## Fr2TeI2Br4 [P2/m]
ML-r2SCAN+rVV10 shifted to the HSE06 gap results
refractive index for 589 nm light polarised parallel to the c-axis: 2.80

## K21Na7TlHg2I29 [P2/m]
ML-r2SCAN shifted to the HSE06 gap + spin-orbit coupling results
refractive index for 589 nm light polarised parallel to the c-axis: 1.91

## TlCd₆Se₄Br₅ [P222₁, orthorhombic]
ML-r2SCAN+rVV10 shifted to the HSE06 gap results
refractive index for 589 nm light polarised parallel to the c-axis: 2.37

## LiInSe₂ (lithium selenoindate) [P4̄m2, tetragonal]
ML-r2SCAN shifted to the HSE06 gap results
refractive index for 589 nm light polarised parallel to the c-axis: 2.55

## Li₂Ca₂AsP [P6̄m2, hexagonal]
ML-r2SCAN shifted to the HSE06 gap results
refractive index for 589 nm light polarised parallel to the c-axis: 3.10

## La₃Ag₃Bi₉Br₆O₁₆ [P2₁, monoclinic]
ML-r2SCAN shifted to the HSE06 gap + spin-orbit coupling results
refractive index for 589 nm light polarised parallel to the c-axis: 2.50

## K₂AuO₂(OH)₄ [I4/mmm, tetragonal]
ML-r2SCAN shifted to the HSE06 gap results
refractive index for 589 nm light polarised parallel to the c-axis: 1.79

## GaSeF [P3m1]
ML-r2SCAN+rVV10 shifted to the HSE06 gap results
refractive index for 589 nm light polarised parallel to the c-axis: 2.08

## (SH₄)(S₃) [Pmna, orthorhombic]
ML-r2SCAN+rVV10 shifted to the HSE06 gap results
refractive index for 589 nm light polarised parallel to the c-axis: 2.06

## TlBi3O4F2 [Amm2]
ML-r2SCAN shifted to the HSE06 gap results
refractive index for 589 nm light polarised parallel to the c-axis: 2.30

## ordered Zn₀.₅Mg₀.₅F₂ [Cmmm, orthorhombic]
ML-r2SCAN+U shifted to the HSE06 gap results
refractive index for 589 nm light polarised parallel to the c-axis: 1.44

## BaBi2B4O10 [P21/c]
ML-r2SCAN shifted to the HSE06 gap results
refractive index for 589 nm light polarised parallel to the c-axis: 1.99

## K₂AgVSe₄ [Fddd, orthorhombic]
ML-r2SCAN+rVV10 shifted to the HSE06 gap results
refractive index for 589 nm light polarised parallel to the c-axis: 2.84

## HfNBr [R-3m]
ML-r2SCAN shifted to the HSE06 gap + spin-orbit coupling results
refractive index for 589 nm light polarised parallel to the c-axis: 2.35

## LuBiRh6Cl8O8 [P4mm]
ML-r2SCAN shifted to the HSE06 gap results
refractive index for 589 nm light polarised parallel to the c-axis: 2.44

## NaAg₂Br₃ [I4/mmm, tetragonal]
ML-r2SCAN+rVV10 shifted to the HSE06 gap results
refractive index for 589 nm light polarised parallel to the c-axis: 2.09